# Neural-network predictions for possibly hypothetical materials

Calculations on the (001) surface of FeP2 (space group P43212) with ML-r²SCAN yield an ionization energy of 5.1 eV. Calculations on the (01-11) surface plane of Cl2 Sn1 (space group P-3m1) with ML-r²SCAN+rVV10 yield an ionization energy of 6.2 eV. With ML-r²SCAN+rVV10, we obtain for the (011) surface plane of warwickite-type MgInBO4 an ionization energy of 5.9 eV. With ML-r²SCAN+rVV10, we obtain for the (22-1) surface plane of In7 La1 Se20 (space group Cm) an ionization energy of 5.5 eV. With ML-r²SCAN, we obtain for the (10-10) surface plane of Be2 Cs3 O6 Pa1 (space group P-3m1) an ionization energy of 3.1 eV. With ML-r²SCAN, we obtain for the (110) surface plane of Al1 Co1 Mn1 Ta1 (space group F-43m) an ionization energy of 4.5 eV. With ML-r²SCAN+rVV10, we obtain for the (110) surface of SnO (space group P4/nmm) an ionization energy of 4.4 eV. Calculations on the (001) surface plane of Bi1 K1 O12 P4 (space group P21/c) with ML-r²SCAN yield an ionization energy of 7.7 eV. Calculations on the (011) surface plane of Cu1 O8 P2 V1 (space group P21/m) with ML-r²SCAN yield an ionization energy of 7.6 eV. With ML-r²SCAN, we obtain for the (310) surface plane of Ca1 O3 Si1 (space group Pm-3m) an ionization energy of 6.3 eV. With ML-r²SCAN+D4, we obtain for the (001) surface plane of O5 P2 (space group P42/mcm) an ionization energy of 9.5 eV. With ML-r²SCAN+U, we obtain for the (10-10) surface of Sr3CaRu2O8 (space group P31c) an ionization energy of 3.3 eV. Calculations on the (001) surface of CuInAs2O4BrF (space group P-1) with ML-r²SCAN+rVV10 yield an ionization energy of 5.5 eV. With ML-r²SCAN, we obtain for the (111) surface plane of Li8 O13 S3 (space group Fm-3c) an ionization energy of 6.1 eV. With ML-r²SCAN, we obtain for the (011) surface plane of Ba1 Cd1 O4 Si1 (space group P-1) an ionization energy of 5.4 eV. With ML-r²SCAN, we obtain for the (2-1-12) surface of BaGeWO6 (space group P312) an ionization energy of 6.9 eV. With ML-r²SCAN, we obtain for the (110) surface plane of Ag3 O4 V1 (space group P-43n) an ionization energy of 5.7 eV. Calculations on the (12-1) surface plane of As10 Cu1 (space group P-1) with ML-r²SCAN yield an ionization energy of 5.0 eV. With ML-r²SCAN, we obtain for the (0001) surface of Y2Mg2O5 (space group R-3m) an ionization energy of 6.3 eV. With ML-r²SCAN, we obtain for the (11-26) surface plane of K1 O3 Pa1 (space group R-3) an ionization energy of 4.9 eV. Calculations on the (01-11) surface of CaZn2P2 (space group P-3m1) with ML-r²SCAN yield an ionization energy of 4.0 eV. With ML-r²SCAN, we obtain for the (11-20) surface plane of Be1 Mg1 O3 Zn1 (space group P6322) an ionization energy of 5.8 eV. Calculations on the (10-10) surface plane of Cd2 Mg3 S3 Se2 (space group P63mc) with ML-r²SCAN+rVV10 yield an ionization energy of 6.1 eV. With ML-r²SCAN+rVV10, we obtain for the (010) surface plane of F4 Lu1 Rb1 (space group Cmcm) an ionization energy of 7.0 eV.